Estimated by a model fitted to DFT

We ran surrogate HSE06 on Mo occupying one Zn site immediately neighbouring a single Si atom replacing Zn in zinc-blende ZnSe (remark: shallow levels aren't counted) and found that its depth of the +3/+2 level below the CBM is 1.84 eV.
We ran ML-HSE06 on manganese replacing a zirconium atom beside aluminum in place of one zirconium atom in HfZrO4 in Pc (an ordered alloy) (remark: shallow levels aren't counted) and found that its ε(-2/-3) − E_V is 2.98 eV.
We ran estimated HSE06 on the nearest-neighbour configuration of As substituting for C and a single Be atom replacing Si in 4H-SiC and found that its binding energy (positive if they attract) (As_C(+1) + Be_Si(0) → As_C–Be_Si(+1)) is 1.41 eV.
We ran estimated r2SCAN on the +1 state of the interstitial Ru atom in ZrO2 (tetragonal) and found that its migration barrier is 2.13 eV.